## aktashite (Cu6Hg3As4S12)
ML-HSE06 results
predicted band gap: 1.28 eV

## InBi2NO3F8 (#1)
ML-HSE06 results
predicted band gap: 5.11 eV

## Ga2Se (#2)
ML-HSE06 results
predicted band gap: 0.00 eV

## Mn12Ge5O16 (#197)
ML-HSE06 results
predicted band gap: 2.00 eV

## Sr2CaCl6 (#136)
ML-HSE06 results
predicted band gap: 6.77 eV

## Ca6BiO8 (#144)
ML-HSE06 results
predicted band gap: 1.41 eV

## Na3PaSn2Se3S3 (P212121)
ML-HSEsol results
predicted band gap: 1.75 eV

## LiSr4SiS4 (#50)
ML-HSE06 results
predicted band gap: 1.46 eV

## NaZnGaP2 (#82)
ML-DD-r2SCANH results
predicted band gap: 1.88 eV

## CaCoAsO5 (#2)
ML-HSE06 results
predicted band gap: 2.98 eV

## C6H6N4 (P21/c)
ML-HSE06 results
predicted band gap: 4.20 eV

## RbLi2GaI6 (#15)
ML-HSE06 results
predicted band gap: 3.26 eV

## Si3Ge15RhC16 (#121)
ML-HSE06 results
predicted band gap: 0.81 eV

## YFeSc2O6 (#4)
ML-G0W0 with spin-orbit coupling results
predicted band gap: 3.81 eV

## La4N2Te3 (#12)
ML-HSE06 results
predicted band gap: 1.50 eV

## RbAgBrCl (#63)
ML-HSE06 results
predicted band gap: 3.13 eV

## Na3PaU2Se6 (#12)
ML-HSE06 results
predicted band gap: 0.00 eV

## NaAgP (#44)
ML-HSE06 results
predicted band gap: 0.00 eV

## Zn2Be3Te5 (#36)
ML-DD-r2SCANH with spin-orbit coupling results
predicted band gap: 2.81 eV

## CsLiGa2Se2Cl4 (#1)
ML-HSE06 results
predicted band gap: 4.33 eV

## C11H13Cl2Bi3OPt (#2)
ML-HSE06 results
predicted band gap: 3.03 eV

## CsAu (F-43m)
ML-HSE06 results
predicted band gap: 3.10 eV

## Ni3(AsO4)2·4H2O (P-1)
ML-HSE06 results
predicted band gap: 4.80 eV

## Tl2PdAs4Se8 (#2)
ML-HSE06 results
predicted band gap: 1.48 eV

## Bi3SBr7 (P3m1)
ML-HSE06 results
predicted band gap: 2.92 eV

## Ba2BeAs2 (#72)
ML-HSE06 with spin-orbit coupling results
predicted band gap: 0.94 eV

## KLa2O2(AsO4) (#2)
ML-HSE06 results
predicted band gap: 5.29 eV

## KInSnAsSe3 (#148)
ML-G0W0 with spin-orbit coupling results
predicted band gap: 1.85 eV

## Li3HfGaSiF12 (P-31m)
ML-HSE06 results
predicted band gap: 6.11 eV

## Ag2BeGeTe2S2 (#42)
ML-HSE06 results
predicted band gap: 0.43 eV

## U7Mo7W2O48 (#4)
ML-HSE06 results
predicted band gap: 3.70 eV

## CdI2SnO4 (#15)
ML-HSE06 results
predicted band gap: 1.40 eV